Estimates from a network trained on simulations for known or invented materials:

We ran ML-DFT-r2SCAN on Cs₂PtH₆ in Fm-3m, #225 and found that its mean phonon frequency is 758 cm-1. We ran ML-r²SCAN shifted to the HSE06 gap on Na₂AgCoF₆ in P1, #1 and found that its direct absorption at 589 nm is 1.9 per μm.